Machine-learning estimates, not calculations

ML-predicted r2SCAN+rVV10 predicts that cubic PtAl(110) on top of cubic GeTe(110) (remark: this method failed a lab check: work of separation) has a W_sep of 1.63 J/m2. ML-predicted r2SCAN+rVV10 gives cubic Co₂MnSi(111) on top of cubic PbTe(111) (remark: this method failed a lab check: work of separation) a W_sep of 1.92 J/m2. ML-predicted r2SCAN+rVV10 gives B2 TbZn(110) on top of bixbyite Ho₂O₃(110) (remark: this method failed a lab check: work of separation) a W_sep of 2.13 J/m2. ML-predicted r2SCAN+rVV10 predicts that Fm-3m Al(100) on I4/mmm TiH2(101) has a W_sep of 1.92 J/m2. ML-predicted r2SCAN+rVV10 gives tetragonal MnIr(110) on top of cubic Rb₂PtCl₆(110) (remark: this method failed a lab check: work of separation) a W_sep of 1.35 J/m2. ML-predicted r2SCAN+rVV10 predicts that Fd-3m LaRu2(110) on R-3m Sb(0001) has a W_sep of 2.19 J/m2. ML-predicted r2SCAN+rVV10 predicts that hexagonal Re(101̄0) on top of zircon-type TaBO₄(110) (remark: this method failed a lab check: work of separation) has a W_sep of 2.09 J/m2. ML-predicted r2SCAN+rVV10 predicts that tetragonal TiAl₃(001) on top of tetragonal Nb₃Si₂(111) has a W_sep of 3.37 J/m2.